{"compound": "RhIn contact to Si(110)", "method": "ML-r²SCAN with HSE06 band edges", "remark": "this method failed a lab check", "barrier height Φ_Bn [eV]": 0.64}